Machine-learning estimates, not calculations

Formula	Space group	Case	Functional	Result
hexagonal GaN	-	gallium interstitial neighboring a zirconium-on-gallium substitution	ML-HSE06	association energy for (Zr(Ga)-Ga(i))⁺¹ from Zr(Ga)⁺¹ + Ga(i)⁺¹ + e⁻ (positive if bound) 0.38 eV
monoclinic HfO2	P21/c, #14	vacancy on the hafnium sublattice neighboring an aluminum-on-hafnium substitution	estimated HSE06	association energy for neutral defects (positive if bound) 1.17 eV
romarchite (SnO)	-	scandium-on-tin substitution neighboring a fluorine-on-oxygen substitution	ML-predicted HSE06	association energy for p-type limit, EF = Ev (positive if bound) -0.05 eV
rutile TiO2	P42/mnm	Mo on Ti's site next to Y on Ti's site	ML-HSE06	association energy for (Mo(Ti)-Y(Ti))⁰ from Mo(Ti)⁺¹ + Y(Ti)⁻¹ (positive if bound) 0.09 eV
wurtzite BeO	-	chlorine at an interstitial site neighboring a barium-on-beryllium substitution	surrogate HSE06	association energy for (Ba(Be)-Cl(i))⁺² from Ba(Be)⁺¹ + Cl(i)⁺¹ (positive if bound) 0.23 eV
cubic AlAs	-	tungsten-on-aluminum substitution neighboring a molybdenum-on-aluminum substitution	ML-predicted HSE06	association energy for p-type limit, EF = Ev (positive if bound) -1.16 eV
zircon-type HfSiO4	-	antisite silicon on the hafnium sublattice neighboring a carbon-on-oxygen substitution	ML-estimated HSE06	association energy for (C(O)-Si(Hf))⁺² from C(O)⁺² + Si(Hf)⁰ (positive if bound) 3.33 eV
4H-SiC	P63mc, #186	copper at an interstitial site neighboring a zinc-on-carbon substitution	ML-HSE06	association energy for (Zn(C)-Cu(i))⁰ from Zn(C)⁻¹ + Cu(i)⁺¹ (positive if bound) 1.35 eV
cubic ZnTe	-	potassium-on-zinc substitution neighboring a beryllium-on-zinc substitution	ML-predicted HSE06	association energy for (Be(Zn)-K(Zn))⁰ from Be(Zn)⁰ + K(Zn)⁰ (positive if bound) 0.43 eV
cubic Y2O3	Ia-3, #206	lanthanum-on-yttrium substitution neighboring a hafnium-on-yttrium substitution	estimated HSE06	association energy for EF = Ev + Eg/2 (positive if bound) 0.1 eV
2H-MoS2	P63/mmc, #194	beryllium at an interstitial site neighboring a vacancy on the sulfur sublattice	ML-HSE06	association energy for neutral defects (positive if bound) 2.86 eV
C	Fd-3m, #227	nickel at an interstitial site neighboring hydrogen at an interstitial site	surrogate HSE06	association energy for (H(i)-Ni(i))⁰ from H(i)⁰ + Ni(i)⁰ (positive if bound) 1.41 eV